Within ML-HSE06, interstitial P (P_i) in cubic Ga3ScP4 (P-43m) (remark: further charges may be stable) is found to have a transition level above valence band (0/-1) of 1.30 eV.
Within ML-r²SCAN+rVV10, a (116)-oriented surface of tetragonal Hf6Ga3Ge7Te2 (I-4m2) is found to have a surface energy of 1.28 J/m².
Within ML-r²SCAN+rVV10, a (001)-oriented surface of monoclinic La4YOI4 (C2/m) is found to have a work function of 3.23 eV.
Within ML-r2SCAN, a (010)-oriented surface of monoclinic HfMo2C3 (C2/m) is found to have a work function of 3.73 eV.
a V(110) contact to single-layer ZrS2 was studied in ML-r²SCAN+rVV10 with HSE06 band edges (remark: this method failed a lab check), where its electron barrier equals 0.66 eV.
Within ML-r²SCAN+rVV10 with HSE06 band edges, HoMg(111) on CdAs2(100) (remark: this method failed a lab check; 4f levels left out) is found to have an electron barrier of 0.03 eV.
Within ML-r²SCAN+rVV10, a-Si0.59N0.36H0.05 (density 2.468 g/cm³) (remark: a learned potential made the glass) is found to have a formation energy of -0.53 eV/atom.
Mo3Al on amorphous HfO2 was studied in ML-r2SCAN (remark: a learned potential made the glass; this method failed a lab check), where its effective work function equals 3.76 eV.